Machine-learning estimates, not calculations

compound  functional  remark  ideal work of separation [J m-2]
Fd-3m Pd13Te3(100) on P42/mnm MgSb2O6(100)  ML-r2SCAN+rVV10  this method failed a lab check: work of separation  1.4
VC (001) with a Pt (001) overlayer  ML-r2SCAN+rVV10  this method has passed no lab check, and failed one on pairs that react  3.2